| formula | space group | system | theory | remark | (0/−1) acceptor level above the valence band [eV] |
|---|---|---|---|---|---|
| trigonal As2S6Sn3 | P-3 | Ga_Sn | ML-r2SCAN with HSE06 band edges | further charges may be stable | 0.22 |